Estimates, from a fitted model

ML-estimated E_g^dir [eV]:
Sb0.27Bi1.68S2.8O0.25 is 1.35
Hf0.75Ta0.5N0.25O1.5 is 2.02
Cl5 K2 Nd1 is 6.48
Ba0.43Sr0.57TiO3 (No. 221) is 3.69
As2 Cu1 is 0.91
Ni1 S4 W1 is 0.93
Ga1 N3 W1 is 2.96
Hf3In3N7 is 1.94
Ga1 O5 Ti2 is 1.12
Al1.1Ga0.9O3 is 6.83
Ge2 Na4 S5 is 3.41
Fe0.98Y1.02O3 is 2.40
SrHoAgSe3 (Cmcm) is 2.45
(OH3NH3)3Bi2I9 is 2.53
GeS0.1Te0.9 is 0.40